These calculated values have been blurred a little, so none is exact

formula & space group & case & method & remark & result \\
\hline
m-HfO2 & - & nearest-neighbor Lu_Hf–N_O pair & approximate HSE & the host may rearrange around Lu_Hf–N_O(+5); Lu_Hf–N_O(+5) may not be converged; N_O(+5) may not be converged & pair binding energy (energy cost of separating the pair) for Lu_Hf^0 + N_O^5+ ⇌ (Lu_Hf-N_O)^5+ 0.99 eV \\
alpha-Al2O3 & R-3c, No. 167 & nearest-neighbor C_Al–V_Al pair & approximate HSE & v_Al can rearrange into a lower defect & pair binding energy (energy cost of separating the pair) for C_Al^1+ + V_Al^2- ⇌ (C_Al-V_Al)^1- 2.29 eV \\
monoclinic ordered Hf0.5Zr0.5O2 & Pc, No. 7 & nearest-neighbor Ga_Hf–Mg_Hf pair, modeled as an ordered alloy & approximate HSE & the host may rearrange around Ga_Hf–Mg_Hf(-1); the host may rearrange around Mg_Hf(0) & pair binding energy (energy cost of separating the pair) for Ga_Hf^1- + Mg_Hf^0 ⇌ (Ga_Hf-Mg_Hf)^1- 0.24 eV \\